These calculated values have been blurred a little, so none is exact

Task: estimate the approximate HSE06 result for substitutional lithium on the zinc sublattice paired with tin substituting for gallium in InGaZnO4 (P2/m) (an ordered alloy).
Answer: location of ε(+1/0) above the valence band edge 0.33 eV

Task: estimate the approximate HSE06 result for chlorine in place of one carbon atom paired with nitrogen replacing a carbon atom in 4H-SiC (remark: Cl_C–N_C(+4) may not be converged).
Answer: +4/+3 level, VBM-referenced 1.24 eV

Q: What does approximate r2SCAN give for interstitially diffusing Co, q = +1 in Si (diamond-cubic, unpaired electrons: 2)?
A: The activation energy for migration (in all three dimensions) is 0.97 eV.

Q: What does approximate r2SCAN give for Pt_Co–V_Co pair in fluorite-type CoSi2?
A: The migration enthalpy (in all three dimensions) is 3.22 eV.

Q: What does approximate HSE06 give for Hf on In's site next to interstitial O in c-In2O3?
A: The +2/+1 transition level relative to the CBM (downward) is 2.24 eV.

Task: estimate the approximate HSE06 result for mobile interstitial Ga in the +1 charge state in zinc-blende ZnS.
Answer: hopping barrier for long-range diffusion (in all three dimensions) 0.95 eV

Task: estimate the approximate HSE06 result for a single O vacancy and the Al monovacancy on neighbouring sites in θ-Al2O3.
Answer: thermodynamic +2/+1 level above the valence band -0.27 eV

Task: estimate the approximate HSE06 result for the Zr_Al substitutional defect paired with one Ga atom in place of a host Al atom at nearest-neighbour distance in wurtzite AlN.
Answer: binding energy (positive if they attract) (Ga_Al(0) + Zr_Al(-1) → Ga_Al–Zr_Al(-1)) -0.19 eV